Properties predicted by machine learning for known or invented materials (not calculations).

[ML-r2SCAN] Pt3Sr on amorphous HfO2 (remark: a learned potential made the glass): unrelaxed interfacial separation energy per unit area = 2.17 J/m2
[ML-r2SCAN] amorphous HfSiO4/Ta3Ti interface, with 4.5 interfacial O atoms per nm² (remark: a learned potential made the glass): unrelaxed interfacial separation energy per unit area = 2.00 J/m2
[ML-r2SCAN] amorphous ZrO2/crystalline NbYN2 interface (remark: a learned potential made the glass): unrelaxed interfacial separation energy per unit area = 2.60 J/m2
[ML-r2SCAN] amorphous HfSiO4/Hf3Ba interface, with 4.5 interfacial O atoms per nm² (remark: a learned potential made the glass): unrelaxed interfacial separation energy per unit area = 2.16 J/m2
[ML-r2SCAN] amorphous SiO2/Nb3Pt interface (remark: a learned potential made the glass): unrelaxed interfacial separation energy per unit area = 1.82 J/m2
[ML-r2SCAN] amorphous ZrO2/crystalline NAlC2 interface, with 2 interfacial O atoms per nm² (remark: a learned potential made the glass): unrelaxed interfacial separation energy per unit area = 3.93 J/m2
[ML-r2SCAN] amorphous SiO2/crystalline Zr3Hf interface (remark: a learned potential made the glass): unrelaxed interfacial separation energy per unit area = 3.32 J/m2
[ML-r2SCAN] crystalline RuTa on amorphous Al2O3 (remark: a learned potential made the glass): unrelaxed interfacial separation energy per unit area = 3.14 J/m2
[ML-r2SCAN] amorphous HfO2/Tl3In interface, with 2 interfacial O atoms per nm² (remark: a learned potential made the glass): unrelaxed interfacial separation energy per unit area = 1.62 J/m2
[ML-r2SCAN] amorphous HfO2/NiTc interface, with 2 interfacial O atoms per nm² (remark: a learned potential made the glass): unrelaxed interfacial separation energy per unit area = 2.51 J/m2
[ML-r2SCAN] crystalline OsRh on amorphous HfSiO4 (remark: a learned potential made the glass): unrelaxed interfacial separation energy per unit area = 0.84 J/m2
[ML-r2SCAN] amorphous HfO2/Pd interface (remark: a learned potential made the glass): unrelaxed interfacial separation energy per unit area = 1.27 J/m2
[ML-r2SCAN] crystalline RuAlN2 on amorphous HfSiO4 (remark: a learned potential made the glass): unrelaxed interfacial separation energy per unit area = 1.60 J/m2
[ML-r2SCAN] amorphous ZrO2/ZrRe interface (remark: a learned potential made the glass): unrelaxed interfacial separation energy per unit area = 3.95 J/m2
[ML-r2SCAN] crystalline Ta3V on amorphous ZrO2 (remark: a learned potential made the glass): unrelaxed interfacial separation energy per unit area = 3.79 J/m2
[ML-r2SCAN] amorphous Al2O3/crystalline Y3Mo interface (remark: a learned potential made the glass): unrelaxed interfacial separation energy per unit area = 4.08 J/m2